A fitted model's guesses for possibly hypothetical materials (not simulated directly).

Formula; Space group; Functional; Predicted band gap [eV]
hexagonal WMo6Re2C9; #189; ML-DFT (r2SCAN); 0.00